Q: What does ML-r2SCAN+rVV10 with HSE06 band edges give for the P63/mmc V2AlC (0001)/I4/mcm CsN3 (110) interface (remark: this method failed a lab check)?
A: The electron barrier is 3.59 eV.

Task: estimate the ML-r2SCAN+rVV10 with HSE06 band edges result for the I4/m Hf5Te4 (100)/P42/mnm MgF2 (100) interface (remark: this method failed a lab check).
Answer: electron barrier 1.65 eV

Q: What does ML-r2SCAN+rVV10 with HSE06 band edges give for P63/mmc Mg(0001) on P-3m1 CaMg2As2(0001) (remark: this method failed a lab check)?
A: The electron barrier is 0.96 eV.

Task: estimate the ML-r2SCAN+rVV10 with HSE06 band edges result for the P4/mmm PdHg (111)/I4/mmm Ba2SnO4 (001) interface (remark: this method failed a lab check).
Answer: electron barrier 1.99 eV

Q: What does ML-r2SCAN+rVV10 with HSE06 band edges give for the Fm-3m Al (111)/Pmn21 Cu2ZnSiS4 (010) interface (remark: this method failed a lab check)?
A: The electron barrier is 1.17 eV.

Task: estimate the ML-r2SCAN+rVV10 with HSE06 band edges result for I4/mmm Pt2Si(112) on R3m InSe(0001) (remark: this method failed a lab check).
Answer: electron barrier 0.05 eV

Q: What does ML-r2SCAN+rVV10 with HSE06 band edges give for Fm-3m CoSi2(110) on Cmc21 Mg2PN3(100) (remark: this method failed a lab check)?
A: The electron barrier is 3.56 eV.

Task: estimate the ML-r2SCAN+rVV10 with HSE06 band edges result for the P63/mmc Nd (0001)/P-4m2 InGaSb2 (100) [zincblende (110)] interface (remark: this method failed a lab check; 4f levels left out).
Answer: electron barrier -0.06 eV

Q: What does ML-r2SCAN+rVV10 with HSE06 band edges give for P6322 Ni3N(10-11) on R-3m RbNdSe2(10-14) (remark: this method failed a lab check; 4f levels left out)?
A: The electron barrier is 0.79 eV.

Q: What does ML-r2SCAN+rVV10 with HSE06 band edges give for the P-6m2 WC (10-10)/P-3m1 BaMg2Sb2 (0001) interface (remark: this method failed a lab check)?
A: The electron barrier is 0.58 eV.

Q: What does ML-r2SCAN+rVV10 with HSE06 band edges give for P4/mmm NbIr(101) on R-3m CsICl2(01-12), fit 3 (remark: this method failed a lab check)?
A: The electron barrier is 1.95 eV.

Q: What does ML-r2SCAN+rVV10 with HSE06 band edges give for Im-3m Nb(110) on I-43d Bi4Si3O12(110) (remark: this method failed a lab check)?
A: The electron barrier is 1.99 eV.

Task: estimate the ML-r2SCAN+rVV10 with HSE06 band edges result for the Fm-3m Yb (111)/I41/amd GdVO4 (100) interface (remark: this method failed a lab check; 4f levels left out).
Answer: electron barrier 0.43 eV

Q: What does ML-r2SCAN+rVV10 with HSE06 band edges give for the Cmce CoGe2 (111)/P4/nmm WO3 (001) interface (remark: this method failed a lab check)?
A: The electron barrier is -0.59 eV.

Task: estimate the ML-r2SCAN+rVV10 with HSE06 band edges result for I4/mmm WSi2(001) on R-3 BaSnF6(10-10) (remark: this method failed a lab check).
Answer: electron barrier 0.98 eV

Task: estimate the ML-r2SCAN+rVV10 with HSE06 band edges result for the P4/nmm HfSiS (001)/R3m MoS2 (0001) interface (remark: this method failed a lab check).
Answer: electron barrier 0.62 eV

Q: What does ML-r2SCAN+rVV10 with HSE06 band edges give for the Pm-3m LaSn3 (111)/F-43m GaSb (110) interface (remark: this method failed a lab check)?
A: The electron barrier is 0.55 eV.

Task: estimate the ML-r2SCAN+rVV10 with HSE06 band edges result for the Pm-3m YZn (100)/F-43m GaAs (111)B interface (remark: this method failed a lab check).
Answer: electron barrier 0.72 eV

Task: estimate the ML-r2SCAN+rVV10 with HSE06 band edges result for R-3m PtCoO2(01-12) on P42/mnm TiO2(101) (remark: this method failed a lab check).
Answer: electron barrier 0.91 eV

Task: estimate the ML-r2SCAN+rVV10 with HSE06 band edges result for Fm-3m ThGe(100) on P-3m1 CaMg2Bi2(0001) (remark: this method failed a lab check).
Answer: electron barrier 0.86 eV

Q: What does ML-r2SCAN+rVV10 with HSE06 band edges give for the Fm-3m Ag (110)/I41/a NbO2 (101) interface (remark: this method failed a lab check)?
A: The electron barrier is 0.40 eV.

Q: What does ML-r2SCAN+rVV10 with HSE06 band edges give for the Im-3m Ta (110)/Fm-3m NaBr (100) interface (remark: this method failed a lab check)?
A: The electron barrier is 1.14 eV.

Task: estimate the ML-r2SCAN+rVV10 with HSE06 band edges result for the Fm-3m YB12 (110)/R-3m NaLuS2 (10-14) interface (remark: this method failed a lab check).
Answer: electron barrier 1.00 eV

Task: estimate the ML-r2SCAN+rVV10 with HSE06 band edges result for Pbcn W2C(101) on P21/c HfO2(11-1) (remark: this method failed a lab check).
Answer: electron barrier 1.70 eV

Q: What does ML-r2SCAN+rVV10 with HSE06 band edges give for the C2/m Ni3Sn4 (100)/P21/m HfSe3 (001) interface (remark: this method failed a lab check)?
A: The electron barrier is 0.20 eV.

Task: estimate the ML-r2SCAN+rVV10 with HSE06 band edges result for the P63/mmc Ru (10-11)/F-43m ErAuSn (100) interface (remark: this method failed a lab check; 4f levels left out).
Answer: electron barrier 0.20 eV

Task: estimate the ML-r2SCAN+rVV10 with HSE06 band edges result for the P4/mmm TiAlN2 (001) [rock salt (100)]/Pbca ZnAs (100) interface (remark: this method failed a lab check).
Answer: electron barrier 0.60 eV

Task: estimate the ML-r2SCAN+rVV10 with HSE06 band edges result for the P63/mmc Zr (0001)/I-42m Cu2CdSiTe4 (001) interface (remark: this method failed a lab check).
Answer: electron barrier 0.76 eV

Task: estimate the ML-r2SCAN+rVV10 with HSE06 band edges result for the P63/mmc Re (0001)/I41/amd BaCu2O2 (112) interface (remark: this method failed a lab check).
Answer: electron barrier 0.79 eV

Task: estimate the ML-r2SCAN+rVV10 with HSE06 band edges result for the Im-3m Fe (100)/Fm-3m SrS (100) interface (remark: this method failed a lab check).
Answer: electron barrier 0.50 eV

Task: estimate the ML-r2SCAN+rVV10 with HSE06 band edges result for Fm-3m Ca(110) on Pbca ZnSb(100) (remark: this method failed a lab check).
Answer: electron barrier 0.26 eV

Q: What does ML-r2SCAN+rVV10 with HSE06 band edges give for the P63/mmc C (0001)/Pnma BaCO3 (100) interface (remark: this method failed a lab check)?
A: The electron barrier is 4.00 eV.